formula, space group, functional, optical birefringence
Li2SeO2, "C2/c, monoclinic", ML-HSE, 0.312
Na2FeAlSi4O12, "C2, monoclinic", "ML-HSE06, on the structure from r2SCAN+U, of the electrons alone, at long wavelengths", 0.026
Cu2MoO5, "C2/m, monoclinic", ML-r2SCAN and HSE06, 0.146
HgMnTe2, "I-42d, tetragonal", ML-r2SCAN and r2SCAN+rVV10, 0.022
SnB4O8, "P1, triclinic", ML-HSE, 0.064
Al3Zn3Ge6N13, "P1, triclinic", "ML-r2SCAN, of the electrons alone, at long wavelengths", 0.021
ZnCuAgWS2O10, R3, ML-r2SCAN+U and HSE06, 0.056
CaAl2O4, Cm, "ML-r2SCAN, of the electrons alone, at long wavelengths", 0.021